# Machine-learning estimates (not calculations)

[ML-HSE06 hybrid DFT] amorphous Si55La37Ta8 oxynitride with 30% N (remark: a learned potential made the glass): estimated bandgap with tail states = 4.1 eV
[ML-HSE06 hybrid DFT] non-crystalline Ge7Si5S88 (remark: a learned potential made the glass): estimated band gap excluding tail states = 3.3 eV
[ML-HSE06 hybrid DFT] amorphous Al50Si39Y11 oxide (remark: a learned potential made the glass): estimated bandgap with tail states = 5.6 eV
[ML-r2SCAN+D3] non-crystalline Ga13Ge4Si3Te80 (remark: a learned potential made the glass): estimated band gap excluding tail states = 0.9 eV
[ML-r2SCAN meta-GGA] amorphous Mg53Ge35Ta12 oxynitride with 8% N (remark: a learned potential made the glass): estimated bandgap with tail states = 3.4 eV
[ML-HSE06 hybrid DFT] non-crystalline 89.5SiO2–8.3Al2O3–2.2Ta2O5 (mol%) (remark: a learned potential made the glass): estimated bandgap with tail states = 5.7 eV
[ML-HSE06 hybrid DFT] amorphous La69Si31 oxynitride with 13% N (remark: a learned potential made the glass): estimated bandgap with tail states = 4.4 eV
[ML-r2SCAN meta-GGA] non-crystalline Si0.6Ti0.25Sr0.15O1.345N0.336 (remark: a learned potential made the glass): estimated bandgap with tail states = 2.4 eV
[ML-HSE06 hybrid DFT] non-crystalline Si8S70Te22 (remark: a learned potential made the glass): estimated band gap excluding tail states = 2.1 eV
[ML-HSE06 hybrid DFT] non-crystalline Ge10Ga5Te73Se12 (remark: a learned potential made the glass): estimated band gap excluding tail states = 1.3 eV
[ML-HSE06 hybrid DFT] amorphous Ge45Si11Se28S16 (remark: a learned potential made the glass): estimated band gap excluding tail states = 1.8 eV
[ML-r2SCAN meta-GGA] non-crystalline Y0.57La0.22Si0.21O1.248N0.238 (remark: a learned potential made the glass): estimated bandgap with tail states = 3.3 eV
[ML-r2SCAN meta-GGA] non-crystalline 87.5SiO2–8.3TiO2–4.2Al2O3 (mol%) (remark: a learned potential made the glass): estimated bandgap with tail states = 3.6 eV
[ML-r2SCAN meta-GGA] amorphous Al46Mg43Si11 oxide (remark: a learned potential made the glass): estimated bandgap with tail states = 3.9 eV
[ML-HSE06 hybrid DFT] non-crystalline As22Si19S59 (remark: a learned potential made the glass): estimated band gap excluding tail states = 3.1 eV
[ML-HSE06 hybrid DFT] non-crystalline 72.6SiO2–22.1SrO–5.3Al2O3 (mol%) (remark: a learned potential made the glass): estimated bandgap with tail states = 5.5 eV